Surrogate-model predictions

cubic LaRh₂(100)/α-CdP₂(100) interface by ML-estimated r2SCAN+rVV10 (remark: this method failed a lab check: work of separation) → interfacial work of separation 2.26 J/m^2
orthorhombic SrSn(010)/bcc Cr(100) interface by ML-estimated r2SCAN+rVV10 → interfacial work of separation 1.28 J/m^2
monoclinic Pt₅Se₄(001)/bcc Ta(110) interface by ML-estimated r2SCAN+rVV10 → interfacial work of separation 3.54 J/m^2
F-43m YPtSb(110) on P3121 BeF2(01-11) by ML-estimated r2SCAN+rVV10 → interfacial work of separation 1.05 J/m^2